Estimated by a model fitted to DFT

Compound	Theory	Remark	Work of separation W_sep [J m-2]
NdCd(111)/InSe(0001) [P6̄m2] interface	ML-estimated r²SCAN+rVV10	this method failed a lab check: work of separation	1.74
F-43m BeTe(110) on R-3m RbLuS2(0001)	ML-estimated r²SCAN+rVV10	-	0.21